Rough figures, taken from calculations and perturbed at random

Calculations on the F-Y pair (FO–YHf) in monoclinic hafnium oxide with approximate HSE06 yield a binding energy of the complex for Fermi level at the conduction band minimum (energy released on pairing) of 0.55 eV.